Cr2CoP5Pd2 (P2/m) / ML-r2SCAN meta-GGA / hyperbolic bandwidth: 0.000 eV
Zr2YAl9 (R-3m) / ML-r2SCAN meta-GGA / hyperbolic bandwidth: 0.000 eV
La8RuGe2 (C2/m) / ML-r2SCAN meta-GGA / hyperbolic bandwidth: 0.000 eV
Gd3TiAl2In6Os9 (R-3m) / ML-r2SCAN meta-GGA / hyperbolic bandwidth: 0.000 eV
Al4TcIr5W3 (Pm) / ML-r2SCAN meta-GGA / hyperbolic bandwidth: 0.000 eV
Ta24Cr4FePt3 (I4/mmm) / ML-r2SCAN meta-GGA / hyperbolic bandwidth: 0.000 eV
Sc3Mg4Zn (Immm) / ML-r2SCAN meta-GGA / hyperbolic bandwidth: 0.000 eV
Y2AuIn2 (C2/m) / ML-r2SCAN meta-GGA / hyperbolic bandwidth: 0.000 eV